{"compound": "amorphous S20Si41Te39", "method": "ML-r2SCAN+rVV10", "remark": "a learned potential made the glass", "density (d) [g/cm3]": 3.58}
{"compound": "Ba8AlGaSe5N5", "space_group": "P-1, No. 2", "system": "Ba_Se defect", "method": "ML-r2SCAN+rVV10 with HSE06 band edges", "remark": "further charges may be stable", "transition level ε(0/+) measured from the VBM [eV]": 1.35}
{"compound": "cobalt disilicide (111)/monolayer tungsten disulfide", "method": "ML-r2SCAN+rVV10", "unrelaxed work of adhesion [J m-2]": 0.36}
{"compound": "TiFe5", "space_group": "P-3m1", "system": "(0001) surface", "method": "ML-RPBE", "ΔE_N (RPBE) [eV]": -1.08}
{"compound": "wurtz-stannite Cu2HgSiS4 (110) deposited on trigonal barium zincate (01-12)", "method": "ML-r2SCAN+rVV10 with HSE06 band edges", "ΔE_v (film relative to the substrate) [eV]": 1.28}
{"compound": "Tl2PaI2Br4", "space_group": "C2/m, No. 12", "method": "ML-r2SCAN+rVV10", "predicted energy gap [eV]": 1.09}
{"compound": "zinc diiodide", "space_group": "R-3m, No. 166", "system": "at 300 K", "method": "ML-r2SCAN+rVV10", "lattice contribution to thermal conductivity in the isotopically pure limit [W/(m·K)]": 0.96}
{"compound": "TiPt8 on Si(001)", "method": "ML-r²SCAN", "energy per unit interface area [J m-2]": -1.68}
{"compound": "lanthanum (111) in contact with C40-type tantalum disilicide (0001)", "method": "ML-r2SCAN+rVV10", "remark": "this method failed a lab check", "work of separation (WoS) [J m-2]": 2.96}
{"compound": "Sr3CuSn", "space_group": "P-3m1, No. 164", "method": "ML-r²SCAN", "predicted energy gap [eV]": 0.00}
{"compound": "elemental tin", "space_group": "Fd-3m, No. 227", "system": "isolated Zr impurity", "method": "ML-r²SCAN", "heat of solution ΔH_sol from the pure element [eV]": 1.67}
{"compound": "amorphous Si0.52Al0.42Ta0.06OxNy (N/(N+O) = 0.3)", "method": "ML-HSE", "remark": "a learned potential made the glass", "predicted bandgap energy with band tails included [eV]": 4.19}
{"compound": "PtPdGa2", "space_group": "P4/mmm, No. 123", "method": "ML-r²SCAN", "B_0 [GPa]": 174}
{"compound": "titanium (0001)/monolayer bismuth selenide", "method": "ML-r2SCAN+rVV10 with HSE06 band edges", "remark": "this method failed a lab check", "φ_Bn [eV]": -0.41}
{"compound": "Be2GeSnP4", "space_group": "I-4, No. 82", "system": "V_P defect", "method": "ML-DD-RSH-CAM", "remark": "further charges may be stable", "transition level ε(0/+) measured from the VBM [eV]": 0.63}
{"compound": "Mg6V3Ge2B15", "space_group": "Pmmm, No. 47", "system": "V–Mg antisite pair, charge: 0", "method": "ML-r²SCAN", "formation energy of a pair of neighbouring anti-site defects [eV]": 1.45}
{"compound": "BaSn2O(PO4)2", "space_group": "C2", "system": "neutral Sn vacancy, Sn-rich", "method": "ML-r2SCAN+U", "formation energy [eV]": 4.41}
{"compound": "amorphous P0.88Zr0.12OxNy (N/(N+O) = 0.56)", "method": "ML-r2SCAN+rVV10", "remark": "a learned potential made the glass", "density (d) [g/cm3]": 3.23}
{"compound": "LaRhIn6", "space_group": "P4/mmm, No. 123", "method": "ML-r²SCAN", "plasma frequency [eV]": 4.56}
{"compound": "rock-salt magnesium oxide (100) deposited on tetragonal tellurium dioxide (101)", "method": "ML-r2SCAN+rVV10 with HSE06 band edges", "ΔE_v (film relative to the substrate) [eV]": 0.47}
{"compound": "amorphous Ge54Se30Te16", "method": "ML-r²SCAN", "remark": "a learned potential made the glass", "zero-frequency dielectric constant": 24.7}
{"compound": "magnesium metal", "space_group": "P63/mmc, No. 194", "system": "isolated Se impurity", "method": "ML-r²SCAN", "heat of solution ΔH_sol from the pure element [eV]": -0.83}
{"compound": "Te", "space_group": "P3121", "system": "interstitial H", "method": "ML-HSE", "remark": "further charges may be stable", "transition level ε(-/0) measured from the VBM [eV]": 0.51}
{"compound": "Sr8RhZn2 (100)", "space_group": "C2/m, No. 12", "method": "ML-r2SCAN+rVV10", "specific surface energy [J m-2]": 0.45}